Predictions of a model fitted to DFT for possibly hypothetical materials (not calculations).

Sr3P6O6N8 (P-3, trigonal)
functional: ML-DFT-r2SCAN
r2SCAN high-frequency relative permittivity: 3.5